These calculated values have been blurred a little, so none is exact

{"formula": "HZO (HfZrO4)", "sg": "Pc, no. 7", "case": "Y dopant on a Hf site neighboring a Sc dopant on a Hf site, compositionally ordered alloy", "xc": "approximate HSE06", "remark": "the host may rearrange around Sc_Hf–Y_Hf(+1); the host may rearrange around Sc_Hf(+1)", "binding energy (positive if they attract) (Sc_Hf(+1) + Y_Hf(0) → Sc_Hf–Y_Hf(+1)) [eV]": 0.43}
{"formula": "monoclinic hafnia", "sg": "P2_1/c, no. 14", "case": "Zr dopant on a Hf site neighboring a Sc dopant on a Hf site", "xc": "approximate HSE06", "binding energy (positive if they attract) (Fermi level at mid-gap) [eV]": 0.12}
{"formula": "4H-silicon carbide", "sg": "P6_3mc, no. 186", "case": "H interstitial neighboring a C-on-Si antisite", "xc": "approximate HSE06", "binding energy (positive if they attract) (between neutral defects) [eV]": 2.31}
{"formula": "quartz (silica)", "sg": "P3_221, no. 154", "case": "O monovacancy neighboring a Sn dopant on a Si site", "xc": "approximate HSE06", "remark": "Sn_Si–v_O(+2) may not be converged", "binding energy (positive if they attract) (Sn_Si(0) + v_O(+2) → Sn_Si–v_O(+2)) [eV]": 1}